According to ML-r²SCAN+U, Ca₂RuAsO₆ [P4mm] has an elastic constant C13 of 70 GPa. At the ML-r2SCAN level, Li₄OsH₆ [R-3c] shows an elastic constant C13 of 13 GPa. At the ML-r2SCAN level, MnVIrPd₉ [P4/mmm] shows an elastic constant C13 of 158 GPa. At the ML-r2SCAN level, Rh7NF12 [I4/mcm] shows an elastic constant C13 of 78 GPa. According to ML-r2SCAN, Sr₁₄YCu [P4/mmm] has an elastic constant C13 of 10 GPa. According to ML-r2SCAN, Ca4BeHgS6 [Fdd2] has an elastic constant C13 of 37 GPa. At the ML-r2SCAN level, Ca₂Rh₃FeSn₄ [P-4m2] shows an elastic constant C13 of 88 GPa. According to ML-r2SCAN, ThMo2Si2 [I4/mmm] has an elastic constant C13 of 122 GPa. According to ML-r²SCAN+U, CuTiO₂ [R-3m] has an elastic constant C13 of 101 GPa. According to ML-r2SCAN, Sn₂Ag₇ [P-31m] has an elastic constant C13 of 63 GPa. According to ML-r2SCAN, LaNiAu [P-62m] has an elastic constant C13 of 75 GPa. At the ML-r2SCAN level, Ba3Fe3SnRh7 [R-3] shows an elastic constant C13 of 58 GPa.